According to ML-r²SCAN+rVV10 on a learned potential's paths, Hg migration by the vacancy mechanism in HgZnTe2 (space group Pmc21) (charge: 2, path: the easiest) has a migration energy of 0.98 eV.
According to ML-r²SCAN+rVV10, the (112) surface of Tl2TiSe3 (space group Cmcm) has a surface energy of 0.33 J m-2.
According to ML-r²SCAN with HSE06's shift, non-crystalline TaBaZn (atomic ratio Ta:Ba:Zn = 72:26:2) (remark: a learned potential made the glass; this method failed a lab check) has an estimated Tauc optical gap of 2.27 eV.
At the ML-r²SCAN+rVV10 level, La5Tb5In2Te5Se5 (space group Cmmm) shows a formation energy per atom of -1.79 eV atom⁻¹.
At the ML-DFT (r2SCAN) level, the (102) facet of Hf2CoSn2 intermetallic (space group P-4m2, No. 115) shows a vacuum work function of 4.25 eV.
According to ML-r²SCAN+rVV10, AsTeSe glass (atomic ratio As:Te:Se = 25:6:69) (remark: a learned potential made the glass) has a ΔEf of 0.03 eV atom⁻¹.
According to ML-r²SCAN+rVV10 with HSE06 band edges, the Cu3Sn(021) (Pmmn)/MoTe2(0001) (P63/mmc) contact (remark: this method failed a lab check) has a Schottky barrier Φn of 0.37 eV.
According to ML-r²SCAN+rVV10 with HSE06 band edges, R-3m CdCN2(01-12) on F-43m InSb(110) has an Ev(CdCN2) - Ev(InSb) of -1.30 eV.
At the ML-hybrid DFT (HSE06) level, the (01-1) facet of potassium aluminum phosphide (K3AlP2) (space group P-1, No. 2) (from the bulk band edges) shows an IP of 2.31 eV.
According to ML-DFT (r2SCAN), Si–Sr–Al–Ti–O glass (13.6 at.% Si, 11.7 at.% Sr, 10.1 at.% Al, 3.5 at.% Ti and 61.1 at.% O) (remark: a learned potential made the glass) has an estimated electronic band gap taking tail states into account of 3.63 eV.
At the ML-hybrid DFT (HSE06) level, Re replacing S in Cu$_{2}$HgSiSe$_{3}$S (space group Cm, no. 8) (remark: further charges may be stable) shows a (1+/0) CTL above the VBM of 0.45 eV.
At the ML-DFT (r2SCAN) level, a-SiO2/(Po,Y)Ox/a-HfO2 (Po:Y = 50:50 in the interlayer) (remark: a learned potential made the glass; this method failed a lab check; the HfO2 is largely crystalline) shows a threshold voltage shift of -0.736 V.
According to ML-r²SCAN with HSE06's shift, Ta–Ti–Al–O glass (15.2 at.% Ta, 11.7 at.% Ti, 4.7 at.% Al and 68.4 at.% O) (remark: a learned potential made the glass; this method failed a lab check) has an estimated Tauc optical gap of 4.32 eV.
According to ML-DD-RSH-CAM, a vacant O site (Va_O) in SiO (space group Pca21, No. 29) (remark: further charges may be stable) has a (1+/0) CTL above the VBM of 0.72 eV.
According to ML-r²SCAN+U, the (100) facet of Mg3Fe4As6O24 (space group P-1, No. 2) (from the bulk band edges) has an IP of 8.36 eV.
According to ML-DFT (r2SCAN), a largely disordered CaMo/amorphous HfSiO4 gate stack (remark: a learned potential made the glass; this method failed a lab check) has an effective work function (EWF) of 3.64 eV.